# Output of a DFT surrogate for materials that may not exist (not simulated directly)

* tetragonal ScGa5 (space group #139): ML-r²SCAN interband imaginary permittivity ε″ at 0.75 eV 80
* rhombohedral TaRh5Ga4 (space group #166): ML-r²SCAN interband imaginary permittivity ε″ at 0.75 eV 31.9
* monoclinic Y6C3OS2 (space group #12): ML-r²SCAN interband imaginary permittivity ε″ at 0.75 eV 5.9
* tetragonal Mg2Y2As2P (space group #139): ML-r2SCAN+rVV10 interband imaginary permittivity ε″ at 0.75 eV 3.61
* tetragonal YPdPt2B (space group #123): ML-r²SCAN interband imaginary permittivity ε″ at 0.75 eV 27.2
* trigonal NbAg4Ir2Rh (space group #147): ML-r²SCAN interband imaginary permittivity ε″ at 0.75 eV 52
* Zr11Sc6Co12Ru5 (space group Pba2): ML-r²SCAN interband imaginary permittivity ε″ at 0.75 eV 43.6
* tetragonal WZn2FeN (space group #123): ML-r²SCAN interband imaginary permittivity ε″ at 0.75 eV 33.8
* rhombohedral CaIrGa3Al (space group #166): ML-r²SCAN interband imaginary permittivity ε″ at 0.75 eV 22.0
* rhombohedral Ir2AuB4 (space group #166): ML-r²SCAN interband imaginary permittivity ε″ at 0.75 eV 23.3
* tetragonal La2RhAu3Sb4 (space group #115): ML-r²SCAN interband imaginary permittivity ε″ at 0.75 eV 38.8
* monoclinic Sn3Ge4P9Pd2Rh12 (space group #6): ML-r²SCAN interband imaginary permittivity ε″ at 0.75 eV 21.3
* orthorhombic SrMn2Ga3 (space group #63): ML-r²SCAN interband imaginary permittivity ε″ at 0.75 eV 35.3
* orthorhombic Zr7Ir2Sb2 (space group #44): ML-r²SCAN interband imaginary permittivity ε″ at 0.75 eV 43.2
* monoclinic TaCr (space group #8): ML-r²SCAN interband imaginary permittivity ε″ at 0.75 eV 49.9
* CaCoO3 (space group Imma): ML-r²SCAN interband imaginary permittivity ε″ at 0.75 eV 12.4
* PrZn2Mg2 (space group R-3): ML-r²SCAN interband imaginary permittivity ε″ at 0.75 eV 46.6
* cubic Sc3Pd3O4 (space group #220): ML-r2SCAN+rVV10 interband imaginary permittivity ε″ at 0.75 eV 10.5
* Sc6Rh2Zn (space group Immm): ML-r²SCAN interband imaginary permittivity ε″ at 0.75 eV 48.1
* tetragonal Co3Fe2Te4 (space group #84): ML-r²SCAN interband imaginary permittivity ε″ at 0.75 eV 23.9
* Sc4SbS2 (space group Cmcm): ML-r²SCAN interband imaginary permittivity ε″ at 0.75 eV 39.4
* orthorhombic La4AuSrO (space group #63): ML-r²SCAN interband imaginary permittivity ε″ at 0.75 eV 44.1
* tetragonal HfMnAu (space group #129): ML-r²SCAN interband imaginary permittivity ε″ at 0.75 eV 28.4
* orthorhombic LaY4S5 (space group #71): ML-r2SCAN+rVV10 interband imaginary permittivity ε″ at 0.75 eV 5.02